formula & space group & system & theory & remark & result \\
\hline
SrHfSnS$_{5}$ & P2$_{1}$/m, monoclinic & neutral tin-site vacancy (V$_{Sn}$), under tin-rich conditions & ML-r2SCAN+rVV10 & - & defect formation energy 2.96 eV \\
CaMnPb$_{2}$(001) surface & Amm2, orthorhombic & - & ML-RPBE & - & adsorption energy of N by RPBE 0.03 eV \\
CuAlGeS$_{4}$ & I-4, tetragonal & nitrogen at the sulfur position (N$_{S}$) & ML-HSE & further charges may be stable & transition level above valence band (0/-1) 1.15 eV \\
Nd$_{2}$CuAl$_{3}$(112) surface & Imm2, orthorhombic & - & ML-GGA-PBEsol & - & surface energy 1.20 J/m² \\
LaYN$_{2}$ & Pm, monoclinic & lanthanum vacancy diffusion, ion charge: 3, path: the easiest & ML-r2SCAN on a learned potential's paths & - & migration barrier 1.79 eV \\
SrCaPtGa & Amm2, orthorhombic & - & ML-r²SCAN & - & bulk modulus 43.1 GPa \\
Ca$_{7}$Zn$_{3}$O$_{10}$ & Pmmn, orthorhombic & carriers: electrons & ML-HSE06 with spin-orbit coupling where it matters, over all directions & - & mean electron mass 0.43 electron masses \\
amorphous Ge$_{39}$Sb$_{10}$Se$_{51}$ & - & - & ML-HSE & a learned potential made the glass & predicted gap without tail states 1.77 eV \\
amorphous Ge$_{26}$Hf$_{4}$Se$_{70}$ & - & - & ML-r2SCAN+rVV10 & a learned potential made the glass & density 4.29 g/cm³ \\
rhombohedral CdCl$_{2}$ (0001) on cubic ScF$_{3}$ (110) & - & - & ML-r2SCAN+rVV10 with HSE06 band edges & - & valence offset (film less substrate) 3.36 eV \\
CdTlP$_{2}$Se$_{6}$ in bilayer form & - & - & ML-r2SCAN+rVV10 & this method failed a lab check & work of separation 0.265 J/m² \\
Mn3Cu17Ni17O40 & Cc & - & ML-r2SCAN+U+rVV10 & - & predicted band gap 0.63 eV \\
Sr$_{2}$B$_{2}$O$_{5}$ on top of 4H-SiC & - & - & ML-r2SCAN with hybrid band edges & a learned potential made the glass; this method failed a lab check & electron barrier 0.61 eV \\
SrLa2GeO6 & R-3 & - & ML-r2SCAN+rVV10 & - & bulk modulus 135 GPa \\
amorphous Y52Si48 oxynitride with 37% N & - & - & ML-r²SCAN & a learned potential made the glass & formation energy -2.66 eV/atom \\
Zr$_{71}$B$_{12}$Co$_{9}$Hf$_{8}$ glass & - & - & ML-r²SCAN & a learned potential made the glass; the modulus is about 15% above a fully relaxed glass's & Young's modulus 78 GPa \\